Tl3Ca2US6(100) surface (#12), from the bulk band edges by ML-r²SCAN+rVV10 => IP 4.7 eV
AcMg3Sb3 (#148) by ML-r²SCAN+rVV10 => predicted E_gap 1.2 eV
LaLu6Se5S4(10-13) surface (#162) by ML-DFT-r2SCAN => γ_surf 0.6 J/m²
CaSiAs2 (I-42d), at 300 K by ML-DFT-r2SCAN => lattice thermal conductivity κl in the absence of isotopic disorder 1.2 W/m-K
CaRh2Al3(20-21) surface (#191) by an ML model of the study of adsorption in HSE06+D4 (starting from r²SCAN's structures) => energy change on hydrogen adsorption using the HSE06 hybrid functional with Grimme's D4 dispersion -0.7 eV
Sr2VO3(NbO4) (#8) by ML-DFT-r2SCAN => ε(0) 11
Li36Zr7InSb4N21 (#1) by ML-DFT-r2SCAN => hole mass 1.5 m_0
β-AlGaO3/β-Al0.75In0.5Ga0.75O3 (substrate: β-Ga2O3(−201)) by an ML model of a dielectric-dependent hybrid + spin-orbit coupling (remark: this method failed a lab check) => conduction band offset (β-Al0.75In0.5Ga0.75O3 relative to β-AlGaO3) -0.6 eV
Ti2Mn(AsO4)2 (P-1) by ML-r²SCAN+U => hole mass 11 m_0
Sc2O3 (#14), O vacancy hopping, ion charge: -2, path: the easiest by ML-r²SCAN on a learned potential's paths => migration barrier Em 0.8 eV
SrPdTeO6 (#149), vacancy on the O sublattice (V_O) by ML-DFT-HSE06 (remark: further charges may be stable) => (0/-1) level relative to the valence band maximum 2.7 eV
CaPd2Ga5 (#71) by ML-DFT-r2SCAN => bare plasma frequency ωpl 5.4 eV